Rough figures, taken from calculations and perturbed at random

alpha-Al2O3, nearest-neighbor pair of magnesium substituting for aluminum and germanium replacing an aluminum atom; approximate HSE06; ε(+1/0) above the valence band maximum 0.4 eV
beta-Ga2O3, F on O's site next to Sn on Ga's site; approximate HSE06; +2/0 level relative to the VBM 4.06 eV
4H-SiC, single C vacancy directly beside As substituting for Si; approximate HSE06; thermodynamic charge transition level (0/-1) from the valence band 2.98 eV
baddeleyite-type HfO2, Zr atom occupying a Hf site paired with a Cu atom at an interstitial site; approximate HSE06; transition level above valence band (+1/-1) 4.53 eV